Machine-learning estimates, not calculations

1. HfSiS (001)/CaGeN₂ (001) interface: ML-r2SCAN+rVV10 (remark: this method failed a lab check: work of separation) W_sep 0.71 J/m2
2. Pnma TiSi(110) on I4/mcm Cr5B3(001): ML-r2SCAN+rVV10 W_sep 4.67 J/m2